Estimates from a network trained on simulations for real and hypothetical materials

Calculations on the IrRhCrMo (010) surface [Pmmm, orthorhombic] with ML-RPBE yield an adsorption energy of H by RPBE of -0.5 eV.
With ML-RPBE, we obtain for the (2-1-14) surface of V6C5 [P3112] an adsorption energy of O by RPBE of -0.9 eV.
Calculations on the ZnCd2MgTe4 (101) surface [I-4, tetragonal] with ML-r²SCAN yield an adsorption energy of N by r2SCAN of 1.9 eV.
With an ML model of the study of adsorption in HSE06+D4 (starting from r2SCAN's structures), we obtain for the (211) surface of W2ZrIn2 [P4/mbm] an adsorption energy of OH by HSE06+D4 of -1.8 eV.
With an ML model of the study of adsorption in HSE06 (starting from r2SCAN's structures), we obtain for the Sn2Pd3Sr (10-10) surface [P6/mmm, hexagonal] an adsorption energy of CO by HSE06 of -1.0 eV.
With ML-RPBE, we obtain for the (011) face of BaIrO3 (barium iridium trioxide) [Pnma, orthorhombic] an adsorption energy of O by RPBE of 1.6 eV.
With an ML model of the study of adsorption in HSE06+D4 (starting from r2SCAN's structures), we obtain for the C12H11ClN2O (001) surface [P-1, triclinic] an adsorption energy of CO by HSE06+D4 of -0.2 eV.
Calculations on the (100) face of HfN (hafnium(III) nitride) [Fm-3m, cubic] with ML-RPBE yield an adsorption energy of O by RPBE of -1.2 eV.
With ML-RPBE, we obtain for the AgCaSi2 (30-1) surface [P2_1/m, monoclinic] an adsorption energy of CO by RPBE of -0.5 eV.
With ML-RPBE, we obtain for the (110) face of ZrN (zirconium(III) nitride) [Fm-3m, cubic] an adsorption energy of Cl by RPBE of -2.4 eV.
Calculations on the GaAgSr4 (11-3) surface [C2/c, monoclinic] with ML-RPBE yield an adsorption energy of O by RPBE of -2.4 eV.
With an ML model of the study of adsorption in HSE06+D4 (starting from r2SCAN's structures), we obtain for the (001) surface of CaNiSi3 [I4mm] an adsorption energy of H by HSE06+D4 of -0.5 eV.